## V₃Si/SiGe (110)
ML-r2SCAN with HSE06 band edges results
remark: this method failed a lab check
electron barrier: 0.60 eV